an ML model of a dielectric-dependent hybrid + SOC predicts that the AgTaO3/Ba0.5Sr0.5TiO3 heterojunction on a (001) SrTiO3 substrate (remark: this method failed a lab check) has a band offset VBM(AgTaO3) − VBM(Ba0.5Sr0.5TiO3) of 0.29 eV.

an ML model of a dielectric-dependent hybrid + SOC gives the β-(Al0.75In0.25)2O3/β-Al0.25In0.25Ga1.5O3 heterojunction on a (010) β-Ga2O3 substrate (remark: this method failed a lab check) a band offset VBM(β-Al1.5In0.5O3) − VBM(β-Al0.25In0.25Ga1.5O3) of -0.25 eV.

an ML model of a dielectric-dependent hybrid + SOC predicts that the PbZrO3/BaZr0.5Sn0.5O3 heterojunction on a (001) CaZrO3 substrate (remark: this method failed a lab check) has a band offset VBM(PbZrO3) − VBM(BaZr0.5Sn0.5O3) of 1.37 eV.

an ML model of a dielectric-dependent hybrid + SOC gives the Ca0.5Pb0.5SnO3/LaAl0.25Sc0.75O3 heterojunction on a (001) Ba0.5Pb0.5Hf0.75Ge0.25O3 substrate (remark: this method failed a lab check) a band offset VBM(Ca0.5Pb0.5SnO3) − VBM(LaAl0.25Sc0.75O3) of 0.56 eV.

an ML model of a dielectric-dependent hybrid + SOC predicts that the SrTiO3/AgTaO3 heterojunction on a (001) SrTiO3 substrate (remark: this method failed a lab check) has a band offset VBM(SrTiO3) − VBM(AgTaO3) of -0.30 eV.

an ML model of a dielectric-dependent hybrid + SOC gives KNbO3/Ba0.5Pb0.5HfO3 on KTaO3(001) (remark: this method failed a lab check) a band offset VBM(KNbO3) − VBM(Ba0.5Pb0.5HfO3) of -0.56 eV.

an ML model of a dielectric-dependent hybrid + SOC gives the CaHf0.25Ti0.75O3/PbHfO3 heterojunction on a (001) SrHf0.5Ti0.5O3 substrate (remark: this method failed a lab check) a band offset VBM(CaHf0.25Ti0.75O3) − VBM(PbHfO3) of -0.92 eV.

an ML model of a dielectric-dependent hybrid + SOC gives the SrHf0.25Ge0.75O3/KTaO3 heterojunction on a (001) PbSnO3 substrate (remark: this method failed a lab check) a band offset VBM(SrHf0.25Ge0.75O3) − VBM(KTaO3) of 0.14 eV.

an ML model of a dielectric-dependent hybrid + SOC predicts that the KTa0.5Nb0.5O3/Y0.5Bi0.5Al0.25Lu0.75O3 heterojunction on a (001) SrTiO3 substrate (remark: this method failed a lab check) has a band offset VBM(KTa0.5Nb0.5O3) − VBM(Y0.5Bi0.5Al0.25Lu0.75O3) of -1.32 eV.

an ML model of a dielectric-dependent hybrid + SOC gives the Ba0.5Sr0.5Hf0.25Sn0.75O3/LaGa0.75In0.25O3 heterojunction on a (001) NdScO3 substrate (remark: this method failed a lab check) a band offset VBM(Ba0.5Sr0.5Hf0.25Sn0.75O3) − VBM(LaGa0.75In0.25O3) of -0.58 eV.

an ML model of a dielectric-dependent hybrid + SOC gives β-Al0.75In0.5Ga0.75O3/β-Al0.75Ga1.25O3 on β-In0.25Ga1.75O3(001) (remark: this method failed a lab check) a band offset VBM(β-Al0.75In0.5Ga0.75O3) − VBM(β-Al0.75Ga1.25O3) of 0.08 eV.

an ML model of a dielectric-dependent hybrid + SOC gives the β-AlGaO3/β-(Al0.375Ga0.625)2O3 heterojunction on a (010) β-Al0.75In0.25GaO3 substrate (remark: this method failed a lab check) a band offset VBM(β-AlGaO3) − VBM(β-Al0.75Ga1.25O3) of -0.03 eV.

an ML model of a dielectric-dependent hybrid + SOC predicts that NaNb0.5Sb0.5O3/LaGa0.5Sc0.5O3 on SrTiO3(001) (remark: this method failed a lab check) has a band offset VBM(NaNb0.5Sb0.5O3) − VBM(LaGa0.5Sc0.5O3) of -0.45 eV.

an ML model of a dielectric-dependent hybrid + SOC gives the BaHf0.75Ti0.25O3/Ba0.5Ca0.5Hf0.75Ge0.25O3 heterojunction on a (001) BiScO3 substrate (remark: this method failed a lab check) a band offset VBM(BaHf0.75Ti0.25O3) − VBM(Ba0.5Ca0.5Hf0.75Ge0.25O3) of 0.20 eV.

an ML model of a dielectric-dependent hybrid + SOC predicts that the AgSbO3/BiGaO3 heterojunction on a (001) SrTiO3 substrate (remark: this method failed a lab check) has a band offset VBM(AgSbO3) − VBM(BiGaO3) of -0.30 eV.

an ML model of a dielectric-dependent hybrid + SOC gives the LaInO3/KTaO3 heterojunction on a (001) NaSbO3 substrate (remark: this method failed a lab check) a band offset VBM(LaInO3) − VBM(KTaO3) of 0.60 eV.